Surrogate-model predictions

ML-estimated r2SCAN+rVV10 run on TiN(001) on Y2SiO5(001) (X2 oxyorthosilicate structure) (remark: this method failed a lab check: a work of adhesion's change between two substrates) finished: interfacial work of separation = 0.97 J m-2
ML-estimated r2SCAN+rVV10 run on film of hexagonal Be(0001) on tetragonal PbTiO3(100) (remark: this method failed a lab check: work of separation) finished: interfacial work of separation = 1.34 J m-2
ML-estimated r2SCAN+rVV10 run on Ga(010)/Ta-terminated Ta2AlC(0001) (211 MAX structure) interface (remark: this method has passed no lab check, and failed one on pairs that react) finished: interfacial work of separation = 3.82 J m-2
ML-estimated r2SCAN+rVV10 run on film of orthorhombic ScAlO3(100) on cubic Cs2SnCl6(110) finished: interfacial work of separation = 0.4 J m-2
ML-estimated r2SCAN+rVV10 run on film of cubic CaS(100) on tetragonal LaOCl(001) finished: interfacial work of separation = 0.75 J m-2
ML-estimated r2SCAN+rVV10 run on Pnma Ir2Si(100) on I4/mmm NbGa3(001) finished: interfacial work of separation = 4.58 J m-2
ML-estimated r2SCAN+rVV10 run on RuAl(110)/LaInO3(100) (orthorhombic perovskite structure) interface (remark: this method failed a lab check: a work of adhesion's change between two substrates) finished: interfacial work of separation = 2.18 J m-2
ML-estimated r2SCAN+rVV10 run on P4/mmm MnPd(001) on Pm-3m BaZrO3(110) (remark: this method failed a lab check: work of separation) finished: interfacial work of separation = 1.62 J m-2
ML-estimated r2SCAN+rVV10 run on film of orthorhombic W2C(010) on orthorhombic CsCuO(100) (remark: this method failed a lab check: work of separation) finished: interfacial work of separation = 1.58 J m-2
ML-estimated r2SCAN+rVV10 run on In(101) on Sr-ended SrZrO3(101) (orthorhombic perovskite structure) (remark: this method failed a lab check: a work of adhesion's change between two substrates) finished: interfacial work of separation = 0.72 J m-2
ML-estimated r2SCAN+rVV10 run on film of hexagonal MgB2(10-11) on rhombohedral Bi2Te3(0001) (remark: this method failed a lab check: work of separation) finished: interfacial work of separation = 0.66 J m-2
ML-estimated r2SCAN+rVV10 run on film of cubic TiW(110) [bcc (110)] on cubic FeCo(110) finished: interfacial work of separation = 5.43 J m-2
ML-estimated r2SCAN+rVV10 run on film of tetragonal Gd2BiO2(101) on cubic Ca(111) finished: interfacial work of separation = 1.77 J m-2
ML-estimated r2SCAN+rVV10 run on Pm-3m HoHg(110) on P-4m2 InGaAs2(100) [zincblende (110)] (remark: this method failed a lab check: work of separation) finished: interfacial work of separation = 1.76 J m-2
ML-estimated r2SCAN+rVV10 run on I41/amd WB(001) on Im-3m Cs(100) finished: interfacial work of separation = 0.92 J m-2
ML-estimated r2SCAN+rVV10 run on Pnma Ni2Ge(001) on Pm-3m SrTiO3(100) (remark: this method failed a lab check: work of separation) finished: interfacial work of separation = 1.77 J m-2